Estimated by a model fitted to DFT

## alpha-Ge, K_{Ge}–Beᵢ
ML-HSE06 results
binding energy for Fermi level at the valence band maximum (positive if bound): 1.09 eV

## α-Al2O3 (R-3c), K on Al's site next to Y on Al's site
estimated HSE06 results
binding energy for K_{Al}′′ + Y_{Al}× → (K_{Al}–Y_{Al})′′ (positive if bound): 0.25 eV

## 4H-SiC, P_{Si}–Te_{Si}
ML-HSE06 results
binding energy for P_{Si}• + Te_{Si}× → (P_{Si}–Te_{Si})• (positive if bound): 0.3 eV

## monoclinic HfO₂, As_{Hf}–Fᵢ
ML-HSE06 results
binding energy for As_{Hf}• + Fᵢ′ → (As_{Hf}–Fᵢ)× (positive if bound): 0.62 eV

## rutile SnO2 (P42/mnm), Zn on Sn's site next to interstitial Cu
ML-HSE06 results
binding energy for neutral defects (positive if bound): 4.91 eV

## WC-type TaN, migration of the Cr_{N}–v_{N} pair
ML-r²SCAN results
migration barrier: 4.89 eV

## zinc-blende SiGe (F-43m), N on Ge's site next to Sb on Si's site, an ordered alloy
estimated HSE06 results
binding energy for Fermi level at the valence band maximum (positive if bound): 0.12 eV

## zincblende InP, B_{In}–Sn_{In}
surrogate HSE06 results
binding energy for neutral defects (positive if bound): -0.03 eV